# Machine-learning estimates for possibly hypothetical materials

Task: estimate the ML-r²SCAN result for crystalline ScTiN2 on amorphous ZrO2 with 4.5 O/nm² between them (remark: a learned potential made the glass).
Answer: unrelaxed work of separation 5.08 J/m²

Q: What does ML-r²SCAN give for Re3Ru on amorphous SiO2 (remark: a learned potential made the glass)?
A: The unrelaxed work of separation is 1.10 J/m².

Q: What does ML-r²SCAN give for amorphous ZrO2 covered by largely disordered Co3Tl (remark: a learned potential made the glass)?
A: The unrelaxed work of separation is 0.64 J/m².

Q: What does ML-r²SCAN give for amorphous Al2O3 covered by HfIn (remark: a learned potential made the glass)?
A: The unrelaxed work of separation is 1.06 J/m².

Task: estimate the ML-r²SCAN result for amorphous Al2O3 covered by crystalline PtCdN2, with 2 interfacial O atoms per nm² (remark: a learned potential made the glass).
Answer: unrelaxed work of separation 2.20 J/m²

Task: estimate the ML-r²SCAN result for largely disordered MoZr on amorphous ZrO2 (remark: a learned potential made the glass).
Answer: unrelaxed work of separation 4.18 J/m²

Q: What does ML-r²SCAN give for amorphous HfSiO4 covered by largely disordered LaRe, with 2 interfacial O atoms per nm² (remark: a learned potential made the glass)?
A: The unrelaxed work of separation is 2.79 J/m².

Q: What does ML-r²SCAN give for amorphous SiO2 covered by Hf3Ti (remark: a learned potential made the glass)?
A: The unrelaxed work of separation is 3.44 J/m².

Q: What does ML-r²SCAN give for amorphous SiO2 covered by crystalline HfNbN2 (remark: a learned potential made the glass)?
A: The unrelaxed work of separation is 0.48 J/m².

Task: estimate the ML-r²SCAN result for amorphous HfO2 covered by crystalline Hf3TaN4, with 4.5 interfacial O atoms per nm² (remark: a learned potential made the glass).
Answer: unrelaxed work of separation 5.43 J/m²

Task: estimate the ML-r²SCAN result for amorphous HfO2 covered by crystalline W3ZrN4 (remark: a learned potential made the glass).
Answer: unrelaxed work of separation 1.50 J/m²

Task: estimate the ML-r²SCAN result for amorphous SiO2 covered by crystalline Hf3WC4 (remark: a learned potential made the glass).
Answer: unrelaxed work of separation 1.07 J/m²

Task: estimate the ML-r²SCAN result for amorphous HfO2 covered by Ag3Al, with 2 interfacial O atoms per nm² (remark: a learned potential made the glass).
Answer: unrelaxed work of separation 2.59 J/m²

Q: What does ML-r²SCAN give for amorphous SiO2 covered by Au3Pt (remark: a learned potential made the glass)?
A: The unrelaxed work of separation is 0.11 J/m².

Q: What does ML-r²SCAN give for amorphous HfSiO4 covered by crystalline AlMo (remark: a learned potential made the glass)?
A: The unrelaxed work of separation is 1.48 J/m².

Q: What does ML-r²SCAN give for amorphous Al2O3 covered by crystalline V3MoN4 (remark: a learned potential made the glass)?
A: The unrelaxed work of separation is 1.25 J/m².

Task: estimate the ML-r²SCAN result for amorphous ZrO2 covered by Ni3Tc (remark: a learned potential made the glass).
Answer: unrelaxed work of separation 2.00 J/m²

Task: estimate the ML-r²SCAN result for amorphous HfO2 covered by Fe3Cu, with 7 interfacial O atoms per nm² (remark: a learned potential made the glass).
Answer: unrelaxed work of separation 2.68 J/m²

Task: estimate the ML-r²SCAN result for amorphous SiO2 covered by ZrTi (remark: a learned potential made the glass).
Answer: unrelaxed work of separation 3.36 J/m²

Task: estimate the ML-r²SCAN result for amorphous HfO2 covered by Ti3Sr (remark: a learned potential made the glass).
Answer: unrelaxed work of separation 2.87 J/m²

Q: What does ML-r²SCAN give for amorphous HfO2 covered by crystalline Ta3HfN4 (remark: a learned potential made the glass)?
A: The unrelaxed work of separation is 1.23 J/m².

Task: estimate the ML-r²SCAN result for amorphous HfO2 covered by Rh3Ta (remark: a learned potential made the glass).
Answer: unrelaxed work of separation 2.14 J/m²

Task: estimate the ML-r²SCAN result for amorphous ZrO2 covered by crystalline Re3Al, with 7 interfacial O atoms per nm² (remark: a learned potential made the glass).
Answer: unrelaxed work of separation 2.87 J/m²

Task: estimate the ML-r²SCAN result for amorphous HfSiO4 covered by crystalline Mo3ZrN4 (remark: a learned potential made the glass).
Answer: unrelaxed work of separation 1.36 J/m²

Q: What does ML-r²SCAN give for Au3Tl on amorphous Al2O3 (remark: a learned potential made the glass)?
A: The unrelaxed work of separation is 0.40 J/m².

Task: estimate the ML-r²SCAN result for amorphous Al2O3 covered by BaMn3 (remark: a learned potential made the glass).
Answer: unrelaxed work of separation 1.80 J/m²

Task: estimate the ML-r²SCAN result for amorphous HfSiO4 covered by crystalline WC (remark: a learned potential made the glass).
Answer: unrelaxed work of separation 0.84 J/m²

Task: estimate the ML-r²SCAN result for amorphous Al2O3 covered by Ir3Ta (remark: a learned potential made the glass).
Answer: unrelaxed work of separation 2.04 J/m²

Q: What does ML-r²SCAN give for V3Si on amorphous HfO2 (remark: a learned potential made the glass)?
A: The unrelaxed work of separation is 2.78 J/m².

Task: estimate the ML-r²SCAN result for amorphous ZrO2 covered by NbAg (remark: a learned potential made the glass).
Answer: unrelaxed work of separation 0.94 J/m²

Task: estimate the ML-r²SCAN result for crystalline SiAlN2 on amorphous ZrO2 (remark: a learned potential made the glass).
Answer: unrelaxed work of separation 3.12 J/m²

Task: estimate the ML-r²SCAN result for amorphous Al2O3 covered by NiBa (remark: a learned potential made the glass).
Answer: unrelaxed work of separation 1.83 J/m²